Rh(111) on Al2O3(01−12) (corundum structure) was studied in ML-r2SCAN+rVV10 with HSE06 band edges, where its electron barrier equals 4.5 eV.

the CaMoO₄ (001) (scheelite structure)/Au (111) interface was studied in ML-r2SCAN+rVV10 with HSE06 band edges, where its electron barrier equals 1.2 eV.

Within ML-r2SCAN+rVV10 with HSE06 band edges, the KCl (001) (rock salt structure)/Sr (111) interface is found to have an electron barrier of 1.0 eV.

the MgTiO₃ (0001) (ilmenite structure)/Al (111) interface was studied in ML-r2SCAN+rVV10 with HSE06 band edges, where its electron barrier equals 0.9 eV.

the CaO (001) (rock salt structure)/V (110) interface was studied in ML-r2SCAN+rVV10 with HSE06 band edges, where its electron barrier equals 1.3 eV.

Within ML-r2SCAN+rVV10 with HSE06 band edges, the LiTaO₃ (10−10) (lithium niobate structure)/Sr (111) interface is found to have an electron barrier of 0.4 eV.

the ZnO (11−20) (wurtzite structure)/V (110) interface was studied in ML-r2SCAN+rVV10 with HSE06 band edges, where its electron barrier equals -0.3 eV.

Within ML-r2SCAN+rVV10 with HSE06 band edges, Ir(111) on CaTiO3(001) (orthorhombic perovskite structure) is found to have an electron barrier of 0.6 eV.

the LaAlO₃ (11−20) (rhombohedral perovskite structure)/Y (0001) interface was studied in ML-r2SCAN+rVV10 with HSE06 band edges, where its electron barrier equals 0.9 eV.

the La₂O₃ (0001) (A-type sesquioxide structure)/Rh (111) interface was studied in ML-r2SCAN+rVV10 with HSE06 band edges, where its electron barrier equals 2.6 eV.

Within ML-r2SCAN+rVV10 with HSE06 band edges, the Si₂N₂O (010) (sinoite structure)/Ga (010) interface is found to have an electron barrier of 4.0 eV.

Within ML-r2SCAN+rVV10 with HSE06 band edges, the La₂O₃ (0001) (A-type sesquioxide structure)/Bi (0001) interface is found to have an electron barrier of 2.8 eV.

the SrO (001) (rock salt structure)/Ru (0001) interface was studied in ML-r2SCAN+rVV10 with HSE06 band edges, where its electron barrier equals 2.5 eV.

the Nb₂O₅ (110) (B-type pentoxide structure)/Ir (111) interface was studied in ML-r2SCAN+rVV10 with HSE06 band edges, where its electron barrier equals 1.5 eV.

Tl(0001) on Sr-ended SrZrO3(101) (orthorhombic perovskite structure) was studied in ML-r2SCAN+rVV10 with HSE06 band edges, where its electron barrier equals 2.1 eV.

Within ML-r2SCAN+rVV10 with HSE06 band edges, Au(111) on CaO(001) (rock salt structure) is found to have an electron barrier of 3.6 eV.